ML-r2SCAN+rVV10 gives the V (110)/CrB-structured TaB (111) interface (remark: this method failed a lab check) an ideal work of separation of 5.26 J/m^2.
an ML model of the study of adsorption in HSE06+D4 (starting from r2SCAN's structures) predicts that an As1 Mo1 Ti1(112̄1) slab (P6̄2m, hexagonal) has a ΔE_ads(CO) at the HSE06-D4 level of -2.87 eV.
ML-DFT-HSE06 predicts that a C3 Se4 Te2(100) slab (Pnma, orthorhombic) (from the bulk band edges) has an E_vac − E_VBM of 5.56 eV.
ML-DFT-HSE06 predicts that Fe1 Ge3 O14 Sr4 Y2 (Amm2, orthorhombic) has an estimated band gap Eg of 2.48 eV.
ML-r2SCAN+rVV10 with HSE06 band edges predicts that Cu3Au(111) on CaCO3(10−14) (calcite structure) has a ΦBn of 3.88 eV.
ML-DFT-r2SCAN predicts that a La1 Mg5 Rh6(201) slab (Cmmm, orthorhombic) has an E_vac − EF of 3.78 eV.
ML-HSE06 with spin–orbit coupling gives the junction between GaAs₁₋ₓPₓ (x = 0.4375) and AlAs grown on Si₀.₅Ge₀.₅(001) (remark: this method failed a lab check) a valence band step from AlAs to GaAs₀.₅₆₂₅P₀.₄₃₇₅ of 0.35 eV.
ML-DFT-r2SCAN gives Ge1 Li2 S3 (P2₁/c, monoclinic) a high-frequency dielectric constant of 4.51.
ML-DFT-r2SCAN predicts that a Ce4 O24 Ti1 Zr7(111) slab (C2/c, monoclinic) has an E_vac − E_VBM of 6.89 eV.
ML-DFT-r2SCAN predicts that the ZrO₂–crystalline NbTaN₂ interface (remark: a learned potential made the glass; this method failed a lab check) has an eWF of 3.89 eV.
ML-DFT-HSE06 gives Hf1 O10 Sr3 Ta2 (P1, triclinic) an estimated band gap Eg of 4.50 eV.
ML-r2SCAN+rVV10 gives amorphous Fe95Ba5 oxynitride with 40% N (remark: a learned potential made the glass) a Young's modulus (Y) of 105 GPa.